# Output of a DFT surrogate for real and hypothetical materials (not first-principles results)

formula  symmetry  theory  result
CrAl₃  P6₃/mmc, hexagonal  ML-r²SCAN  tensile modulus 173 GPa
Ti₃NiZn₂  P4/mmm, tetragonal  ML-r²SCAN  real part of the dielectric constant at a wavelength of 633 nm 1.9
ZnGa2HfS6  P2  ML-r2SCAN+SOC  spin-splitting parameter α of the conduction band 0.0809 eV Å
Ca5GaPt4Si5  P-6m2  ML-r²SCAN  volume per atom 20.3 A^3/atom
Mg₅Zn₄Ag  P4/mmm, tetragonal  ML-r²SCAN  width of the energy range where the principal components of Re ε differ in sign 0.000 eV
LaB₂C  P2₁2₁2₁, orthorhombic  ML-r²SCAN  tensile modulus 235 GPa
Ca₂YIn₁₈Pd₉  P4/mmm, tetragonal  ML-r²SCAN  α_s (opaque sample) 31.3 %
CsGdTe₂  R3̄m, rhombohedral  ML-r2SCAN+rVV10  hole effective mass in the ab plane 0.42 mₑ
Sr₃MgAl₈  R3m, rhombohedral  ML-r²SCAN  B 53 GPa
KBiCdCl6  P312  ML-r2SCAN+rVV10  energy offset of the second conduction band from the first 0.26 eV
C₁₄H₁₀Br₄Fe₂N₈  P2₁/c, monoclinic  ML-r2SCAN+rVV10  elastic constant C33 26 GPa
Lu₂SO₅  Pnma, orthorhombic  ML-HSE  electronic contribution to the polarizability 10.5 Å³ per formula unit